ML-DFT (r2SCAN) gives tetragonal Sr8Pd23MnO32 (I-4m2, no. 119) an estimated band gap of 0.00 eV. ML-r²SCAN+rVV10 with HSE06 band edges gives a Ni_{Mg} center in orthorhombic MgZn2Se3 (Imm2, no. 44) (remark: further charges may be stable) a transition level above valence band (+1/0) of 0.30 eV. ML-r²SCAN with HSE06 band edges predicts that an O_{i} center in monoclinic BaIn2Ge2O8 (P21/c, no. 14) (remark: further charges may be stable) has a transition level above valence band (+1/0) of 1.24 eV. ML-DFT (r2SCAN) gives orthorhombic AgRh3Pt2 (0 1 0) (Imma, no. 74) a work function of 4.82 eV. ML-DFT (r2SCAN) gives cubic Au7NiSe16 (Fm-3m, no. 225) a mean linear thermal expansion at 300 K of 11.2 ppm/K. ML-r²SCAN+rVV10 predicts that BL ZrTe3 (remark: this method failed a lab check) has a work of separation of 0.376 J/m². ML-DFT (r2SCAN) predicts that Bi and Pa on each other's sites in Bi4Pa2O11 (P-1) (charge: 0) has an energy to exchange two nearby atoms of 1.39 eV. ML-r²SCAN with HSE06's shift predicts that amorphous La40Te49S11 (remark: a learned potential made the glass; this method failed a lab check) has an estimated Tauc gap of 1.95 eV. ML-r²SCAN+U gives triclinic Zr2Mg3O8 (P-1, no. 2) a shear modulus of 64 GPa. ML-DFT (r2SCAN) gives Zn2AlO2N (Cmc21) a bulk modulus of 165 GPa. ML-r²SCAN+rVV10 predicts that monoclinic La6As3PSe2 (C2/m, no. 12) has a shear modulus of 44.1 GPa. an ML model of a learned potential gives Se0.48Ge0.28Te0.16As0.08 glass a density of 4.42 g/cm³. ML-DFT (r2SCAN) predicts that monoclinic FrRbSnO3 (C2/c, no. 15) has a shear modulus of 16.6 GPa. ML-hybrid DFT (HSE06) gives cubic RuP53 (F-43m, no. 216) an estimated band gap of 1.04 eV. ML-DFT (r2SCAN) predicts that W0.47B0.45Si0.08 glass (remark: a learned potential made the glass; the modulus is about 15% above a fully relaxed glass's) has a Young's modulus of 285 GPa. ML-r²SCAN+D3 predicts that Se0.64As0.3Si0.06 glass (remark: a learned potential made the glass) has an estimated gap without tail states of 1.80 eV.